{"compound": "Ba13Sr6Zn3", "space_group": "R-3", "method": "ML-DFT-r2SCAN", "absorption of a small sphere in water (700 to 1350 nm) [μm²/μm³]": 8.0}
{"compound": "SrInAgAl2", "space_group": "Imm2", "method": "ML-DFT-r2SCAN", "absorption of a small sphere in water (700 to 1350 nm) [μm²/μm³]": 7.2}
{"compound": "Ba2 C1 Co1 Ge1", "space_group": "P4/mmm", "method": "ML-DFT-r2SCAN", "absorption of a small sphere in water (700 to 1350 nm) [μm²/μm³]": 7.7}
{"compound": "Ca3Y3Al", "space_group": "C2/m", "method": "ML-DFT-r2SCAN", "absorption of a small sphere in water (700 to 1350 nm) [μm²/μm³]": 6.4}